Approximate values from a learned model for real and hypothetical materials

LaPd2Cu4 [P42/mnm]; ML-DFT (r2SCAN); intraband plasma frequency: 4.27 eV
orthorhombic La2Zn3Al5 [Ibam]; ML-DFT (r2SCAN); intraband plasma frequency: 3.71 eV
Ti2Mn3Al10Sn5 [P-1]; ML-DFT (r2SCAN); intraband plasma frequency: 2.07 eV
monoclinic Be7Fe7Cu6Sn14Rh [Cm]; ML-DFT (r2SCAN); intraband plasma frequency: 2.31 eV
PtAg2Au9 [P4/mmm]; ML-DFT (r2SCAN); intraband plasma frequency: 6.96 eV
orthorhombic YIr4As [Cmmm]; ML-DFT (r2SCAN); intraband plasma frequency: 4.12 eV
hexagonal YRu3Ni2 [P6/mmm]; ML-DFT (r2SCAN); intraband plasma frequency: 4.44 eV
tetragonal Sc2AuSb2 [P4/mbm]; ML-DFT (r2SCAN); intraband plasma frequency: 2.96 eV
VRhPt2 [Amm2]; ML-DFT (r2SCAN); intraband plasma frequency: 3.28 eV
monoclinic HoMn8Ga4ReSi [P2_1/m]; ML-DFT (r2SCAN); intraband plasma frequency: 1.73 eV
cubic Al2Zn33Ag8Sn3Rh6 [Fm-3m]; ML-DFT (r2SCAN); intraband plasma frequency: 3.48 eV
ZrMn2 [P63/mmc]; ML-DFT (r2SCAN); intraband plasma frequency: 1.77 eV